ML estimates for known or invented materials

ML-r2SCAN run on cubic Al [Fm-3m, no. 225], dilute La impurity finished: solution energy relative to the elemental solute = 0.45 eV
ML-r2SCAN+rVV10 with HSE06 band edges run on P63/mmc V2GaC(0001) on P63/mmc MoS2(0001) (remark: this method failed a lab check) finished: n-type Schottky barrier height = 0.63 eV
ML-r2SCAN, quasi-harmonic to first order run on tetragonal As1 Ni1 V4 [I422, no. 97] finished: r²SCAN orientation-averaged coefficient of linear thermal expansion at 300 K = 8.6 ×10⁻⁶ K⁻¹
ML-r2SCAN run on Zr3Al2Si [Pnma] finished: bulk elastic modulus = 117 GPa
ML-HSE06 run on orthorhombic Cr3 O20 Pt4 Sb3 [Cmm2, no. 35] finished: predicted band gap E_g = 2.34 eV
ML-r2SCAN run on Hg in the Ta matrix (T = 500 K) finished: GB segregation free energy = -0.51 eV
ML-r2SCAN with HSE06 band edges run on silicon(100) with a cobalt arsenide overlayer, with Al segregated at the interface (remark: this method failed a lab check) finished: n-type Schottky barrier height = 0.54 eV
an ML model of the study of adsorption in HSE06+D4 (starting from r2SCAN+rVV10's structures) run on monoclinic Ce2 Co1 Se4 [P2₁, no. 4], (001) surface finished: HSE06-D4 adsorption energy of CO = -0.79 eV
ML-r2SCAN run on Mg [Im-3m], dilute As solute finished: solution energy relative to the elemental solute = -0.75 eV
ML-r2SCAN run on monoclinic Nb1 V3 W1 [C2/m, no. 12] finished: free-carrier plasma frequency = 4.54 eV
ML-r2SCAN+rVV10 run on orthorhombic As1 N1 O1 [Pmn2₁, no. 31], (230) surface finished: ionization energy = 7.13 eV
ML-r2SCAN run on tetragonal In1 W2 [P4/nmm, no. 129] finished: predicted band gap E_g = 0.00 eV